Task: estimate the ML-r²SCAN+rVV10 result for La6FeBr10 [P4_1].
Answer: electron effective mass m* 9.2 m₀

Task: estimate the ML-r²SCAN+U result for Sr3Co2O6 [R-3c].
Answer: electron effective mass m* 10.5 m₀

Task: estimate the ML-r²SCAN, without spin-orbit coupling, over all directions result for C6H4IN3 [P2_1/c].
Answer: electron effective mass m* 5.3 m₀

Task: estimate the ML-r²SCAN+rVV10 result for MgZnCd2Te4 [P1].
Answer: electron effective mass m* 0.140 m₀

Q: What does ML-r²SCAN+rVV10 give for SnSiSe3 [P2_1/c]?
A: The electron effective mass m* is 0.63 m₀.

Task: estimate the ML-r²SCAN+U result for CaGd4Cu2B2O12 [P21/c].
Answer: electron effective mass m* 6.3 m₀

Task: estimate the ML-r²SCAN result for Ca5SeS4 [C2/m].
Answer: electron effective mass m* 0.42 m₀

Q: What does ML-r²SCAN+rVV10 give for C10H8N4O3S [P21]?
A: The electron effective mass m* is 7.6 m₀.

Task: estimate the ML-r²SCAN+rVV10 result for BiTeF [R3m].
Answer: electron effective mass m* 0.29 m₀

Task: estimate the ML-r²SCAN result for TlCuHfS3 [P2_1/m].
Answer: electron effective mass m* 0.76 m₀

Task: estimate the ML-r²SCAN+rVV10 result for Cs2GdYS4 [P-3m1].
Answer: electron effective mass m* 0.56 m₀

Task: estimate the ML-r²SCAN+rVV10 result for KYMnSe3 [Cmcm].
Answer: electron effective mass m* 2.40 m₀

Q: What does ML-r²SCAN+rVV10 give for C13H10Cl5NO [P-1]?
A: The electron effective mass m* is 6.3 m₀.

Task: estimate the ML-r²SCAN result for BaBeUN3 [P2_1/c].
Answer: electron effective mass m* 1.48 m₀

Q: What does ML-r²SCAN+rVV10 give for K2HgCl4 [Cmmm]?
A: The electron effective mass m* is 0.64 m₀.

Task: estimate the ML-r²SCAN+U result for Ba6Sr2Zr3TiGe4O24 [Fm-3m].
Answer: electron effective mass m* 2.37 m₀